ML-r²SCAN gives amorphous SiO2/HfO2 with an oxide layer of 75% Te and 25% Gd (remark: a learned potential made the glass; this method failed a lab check; the HfO2 is largely crystalline) a threshold voltage shift ΔVth of -0.711 V.

ML-r²SCAN+rVV10 gives the platinum (111)–monolayer lead iodide interface an unrelaxed work of adhesion of 0.57 J m-2.

ML-r²SCAN+rVV10 with HSE06 band edges predicts that the 1T-TaSe2–monolayer germanium monosulfide interface (remark: this method failed a lab check) has an n-type SBH of 1.81 eV.

ML-r²SCAN+rVV10 predicts that the (10-1) surface of MgAl2I8 (C2/m) has an E_vac − E_VBM of 6.59 eV.